Surrogate-model predictions

According to ML-predicted r2SCAN+rVV10, NbSe2 (0001) grown on Ni3N (10-11) has an interface separation energy of 2.23 J/m^2.
According to ML-predicted r2SCAN+rVV10, Nb3Sn (100) grown on ZnGa2S4 (100) (remark: this method failed a lab check: work of separation) has an interface separation energy of 1.97 J/m^2.
According to ML-predicted r2SCAN+rVV10, P-6m2 WC(11-20) on Im-3m K(110) has an interface separation energy of 1.3 J/m^2.
At the ML-predicted r2SCAN+rVV10 level, LiGa (111) grown on Ag (111) shows an interface separation energy of 1.26 J/m^2.
According to ML-predicted r2SCAN+rVV10, hexagonal NbN (10-10) grown on SrZnO2 (001) (remark: this method failed a lab check: work of separation) has an interface separation energy of 1.53 J/m^2.
At the ML-predicted r2SCAN+rVV10 level, I41md NbP(101) on Pnma HfSi(001) shows an interface separation energy of 2.79 J/m^2.
At the ML-predicted r2SCAN+rVV10 level, Mg (0001) grown on MoB2 (10-14) shows an interface separation energy of 2.53 J/m^2.
According to ML-predicted r2SCAN+rVV10, AuSn (10-11) grown on Sc2O2S (0001) (remark: this method failed a lab check: work of separation) has an interface separation energy of 0.52 J/m^2.
According to ML-predicted r2SCAN+rVV10, Fe (111) grown on Lu (0001) has an interface separation energy of 4.03 J/m^2.
At the ML-predicted r2SCAN+rVV10 level, Fd-3m ZnGa2O4(111) on Pbcn MgNb2O6(100) shows an interface separation energy of 3.1 J/m^2.
According to ML-predicted r2SCAN+rVV10, Hf2Te (100) grown on TeO2 (100) (remark: this method failed a lab check: work of separation) has an interface separation energy of 2.68 J/m^2.
According to ML-predicted r2SCAN+rVV10, MgTe2 (100) grown on MnF2 (100) has an interface separation energy of 0.7 J/m^2.
According to ML-predicted r2SCAN+rVV10, the V (110)/rock salt-type SrO (110) interface (remark: this method failed a lab check: a work of adhesion's change between two substrates) has a work of interfacial separation per unit area of 1.96 J/m^2.
According to ML-predicted r2SCAN+rVV10, Tm (0001) grown on Pt2B (10-10) has an interface separation energy of 4.62 J/m^2.
At the ML-predicted r2SCAN+rVV10 level, YbIn (111) grown on CaSc2O4 (001) (remark: this method failed a lab check: work of separation) shows an interface separation energy of 1.29 J/m^2.
According to ML-predicted r2SCAN+rVV10, YSe (100) grown on Pt2Si3 (10-10) has an interface separation energy of 1.75 J/m^2.
At the ML-predicted r2SCAN+rVV10 level, V3Sn (100) grown on Mo5Ge3 (100) shows an interface separation energy of 4.09 J/m^2.
At the ML-predicted r2SCAN+rVV10 level, c-BN (100) grown on Ba3TiS5 (001) shows an interface separation energy of 1.53 J/m^2.
At the ML-predicted r2SCAN+rVV10 level, PrCd (111) grown on Pt (111) shows an interface separation energy of 4.01 J/m^2.
According to ML-predicted r2SCAN+rVV10, Pm-3m NdHg(110) on P4/nmm BiOCl(001) (remark: this method failed a lab check: work of separation) has an interface separation energy of 0.81 J/m^2.
At the ML-predicted r2SCAN+rVV10 level, YMg (111) grown on Sc2O2S (0001) (remark: this method failed a lab check: work of separation) shows an interface separation energy of 1.2 J/m^2.
According to ML-predicted r2SCAN+rVV10, F-43m DyNiSb(110) on Fm-3m KF(100) has an interface separation energy of 0.58 J/m^2.
At the ML-predicted r2SCAN+rVV10 level, Mg(0001) on TaN(001) (rock salt structure) (remark: this method has passed no lab check, and failed one on pairs that react) shows a work of interfacial separation per unit area of 1.39 J/m^2.
According to ML-predicted r2SCAN+rVV10, Fd-3m ZrW2(110) on P6/mmm LaCu2(10-11) has an interface separation energy of 3.22 J/m^2.
According to ML-predicted r2SCAN+rVV10, CoS2 (100) grown on K3OI (100) (remark: this method failed a lab check: work of separation) has an interface separation energy of 0.81 J/m^2.
According to ML-predicted r2SCAN+rVV10, HfMo2 (100) grown on MoO3 (100) (remark: this method failed a lab check: work of separation) has an interface separation energy of 4.21 J/m^2.
At the ML-predicted r2SCAN+rVV10 level, Nb3Se4 (10-10) grown on FeAl6 (100) shows an interface separation energy of 1.47 J/m^2.
According to ML-predicted r2SCAN+rVV10, the Sc (0001)/W5Si3-type W5Si3 (101) interface (remark: this method has passed no lab check, and failed one on pairs that react) has a work of interfacial separation per unit area of 4.05 J/m^2.
At the ML-predicted r2SCAN+rVV10 level, MoSi2 (001) grown on NaHF2 (11-20) (remark: this method failed a lab check: work of separation) shows an interface separation energy of 0.68 J/m^2.
According to ML-predicted r2SCAN+rVV10, ZrSiO4 (100) grown on Sm2O2Te (101) has an interface separation energy of 1.09 J/m^2.
According to ML-predicted r2SCAN+rVV10, NiAs (10-11) grown on CaH2 (001) (remark: this method failed a lab check: work of separation) has an interface separation energy of 1.72 J/m^2.
According to ML-predicted r2SCAN+rVV10, Li (110) grown on Sc4C3 (110) (remark: this method failed a lab check: work of separation) has an interface separation energy of 1.37 J/m^2.